Estimates for ideal, clean interfaces

At the ML-estimated r2SCAN+rVV10 level, P6₃/mmc Hf(101̄0) grown on I4/mmm La₂O₂Te(102) (remark: this method failed a lab check: work of separation) shows a work of separation of 1.38 J/m².

At the ML-estimated r2SCAN+rVV10 level, Fm-3m Th(100) on P63/mmc Cr2AlC(0001) shows a work of separation of 3.41 J/m².

At the ML-estimated r2SCAN+rVV10 level, P63/mmc Cd(0001) on Pm-3m PaIr3(100) shows a work of separation of 3.03 J/m².

According to ML-estimated r2SCAN+rVV10, Pm3̄m FeCo(110) grown on I4̄3m Pd₁₆S₇(110) has a work of separation of 3.04 J/m².

According to ML-estimated r2SCAN+rVV10, Fm-3m CoSi2(110) on Pm-3m TiRu(111) has a work of separation of 4.42 J/m².

According to ML-estimated r2SCAN+rVV10, P4₂/nmc HfO₂(101) grown on I4₁/amd TbPO₄(100) has a work of separation of 1.57 J/m².

At the ML-estimated r2SCAN+rVV10 level, Pnma TiSi(210) grown on I4₁md NbP(001) shows a work of separation of 3.65 J/m².

According to ML-estimated r2SCAN+rVV10, Fm3̄m HoS(100) grown on P6/mmm CoSn(0001) has a work of separation of 2 J/m².

According to ML-estimated r2SCAN+rVV10, F4̄3m AlP(110) grown on I4̄2d CuGaS₂(110) has a work of separation of 1.9 J/m².

According to ML-estimated r2SCAN+rVV10, Fm-3m Au(110) on R3m BaTiO3(11-20) (remark: this method failed a lab check: work of separation) has a work of separation of 0.9 J/m².

According to ML-estimated r2SCAN+rVV10, Cmcm Pd3S(111) on Fm-3m Al(111) has a work of separation of 3.73 J/m².

According to ML-estimated r2SCAN+rVV10, F4̄3m BP(110) grown on P2₁/c Pb₂O₃(100) has a work of separation of 0.49 J/m².